Estimates from a network trained on simulations for possibly hypothetical materials

Sr$_2$CuGeSi$_2$ in Fmmm was studied in ML-r²SCAN, where its bulk resistivity at room temperature equals 54 μΩ-cm.
Within ML-r2SCAN+rVV10, amorphous Hf89Mo11 oxynitride with 19% N (remark: a learned potential made the glass) is found to have a volumetric mass density of 9.23 g/cm3.
Rb6ScTlV4O16 in P212121 was studied in ML-r2SCAN+rVV10 (remark: without LO-TO splitting), where its highest Γ-point phonon frequency equals 957 cm-1.
A neutral Fe vacancy in Fe3Ga in Cmcm (Fe-rich) was studied in ML-GGA-PBEsol, where its formation energy E$_f$ equals 1.22 eV.
IrGe/F-terminated diamond(111) was studied in ML-r²SCAN, where its interface energy E$_{int}$ equals -4.15 J/m^2.
Ba on the Cs site in Cs$_3$Pa$_3$As$_2$P$_4$ in P-3m1 (growth conditions giving the lowest defect formation energy) was studied in ML-r2SCAN with HSE06 band edges (remark: further charges may be stable), where its formation energy for E$_F$ in the middle of the band gap equals 0.24 eV.
The neutral O vacancy in Sr$_3$YTiO$_6$ in R-3c (under oxygen-rich conditions) was studied in ML-r²SCAN, where its formation energy E$_f$ equals 6.63 eV.
NiGeRuO$_5$ in Cc was studied in ML-r2SCAN+U and HSE06, where its total (electronic + ionic) dielectric constant equals 14.3.
Within ML-r²SCAN, IrSn/ZnSe(001) is found to have an interface energy E$_{int}$ of 0.95 J/m^2.
In$_2$Al$_2$GeO$_8$ in C2/m was studied in ML-r²SCAN, where its isotopically pure average lattice thermal conductivity at room temperature (r2SCAN, BTE) equals 15.7 W/m-K.
Within ML-r²SCAN, MgPd4Zn5 in P4/mmm is found to have an ω$_p$ of 6.38 eV.
Mn$_2$Sb$_3$S$_2$I$_3$O$_3$ in P-1 (at 300 kelvin) was studied in ML-r2SCAN+U+rVV10, where its κ$_{lat}$ without phonon-isotope scattering equals 0.99 W/m-K.